Estimated by a model fitted to DFT

| Formula | Symmetry | System | Functional | Result |
|---|---|---|---|---|
| Ga2O3 | C2/m | interstitially diffusing Co carrying total charge +2, β-phase | ML-r2SCAN | migration barrier 0.3 eV |
| Al2O3 | C2/m | Mn migration by the interstitial mechanism, θ-phase, charge +3 | ML-predicted HSE06 | energy barrier for diffusion (excluding formation) 0.91 eV |